Estimated by a model fitted to DFT

crystal, system, theory, remark, trap level E_t − E_v (3+/1+) [eV]
β-Ga2O3, (I_O + As_Ga) complex, ML-predicted hybrid DFT (HSE06), shallow levels aren't counted, 2.31